Estimates for ideal, clean interfaces

## film of hexagonal MnAs(10-10) on cubic MgAl2O4(100)
estimated r2SCAN+rVV10 results
remark: this method failed a lab check: work of separation
work of separation W_sep: 1.45 J/m2

## R32 Ni3Se2(01-12) on P63/mmc AuSn(10-11)
estimated r2SCAN+rVV10 results
work of separation W_sep: 1.09 J/m2

## film of cubic TmAu(100) on tetragonal Nb3Si(110)
estimated r2SCAN+rVV10 results
work of separation W_sep: 3.58 J/m2

## I4/mmm MoSi2(101) on P63/mmc Ta2GaC(0001)
estimated r2SCAN+rVV10 results
work of separation W_sep: 4.84 J/m2

## Ni2Si(210) with a La(001) overlayer
estimated r2SCAN+rVV10 results
remark: this method has passed no lab check, and failed one on pairs that react
work of separation W_sep: 2.9 J/m2

## film of tetragonal Mo2B(001) on CsCl-type ErMg(110)
estimated r2SCAN+rVV10 results
work of separation W_sep: 3.49 J/m2

## Cmcm Pd3S(001) on P4/mmm TiAl(101)
estimated r2SCAN+rVV10 results
work of separation W_sep: 3.39 J/m2

## film of CdI2-type PdTe2(0001) on cubic Fe3O4(111)
estimated r2SCAN+rVV10 results
work of separation W_sep: 1.68 J/m2